Machine-learning estimates, not calculations

| compound | space group | system | functional | rate-limiting migration barrier [eV] |
|---|---|---|---|---|
| Si2N2O | Cmc21 | Ge interstitial in charge state -2, orthorhombic | ML-predicted HSE06 | 0.92 |